Estimates, from a fitted model

# ML-estimated fundamental gap [eV]; ML-estimated Debye temperature [K]; ML-estimated melting point [K]
La3In0.97Ga0.03Ge0.5S7 is 2.57 276 1600
Pr2Ru2S7 is 0.81 336 1600
O9P2Se2 is 4.88 399 780
BaCu2Ge0.35Sn0.65Se4 is 1.60 222 1100
Sr3Al2.98Ga0.02N5 is 3.27 471 1900
BaSi1.88Sb0.12 is 0.87 295 1500
monoclinic KP3S12V2 (P21/c, monoclinic) is 1.32 219 880
Bi0.31Sb1.69Te0.5Se2.5 is 0.44 187 900
Co3Li3O9Pr2 is 1.38 465 1600
Te0.7Se0.3 is 0.71 154 650
F3LiMn is 7.22 466 1100
Li0.16Ni0.84O is 3.78 600 2000
MoSO is 1.76 403 1600
cubic NbSi0.8Sn0.2Ir (F-43m, cubic) is 0.80 358 2200
monoclinic InMo2O9Si9 (P21/c, monoclinic) is 2.02 502 1500
GaInSe2Te2Zn is 1.78 212 1200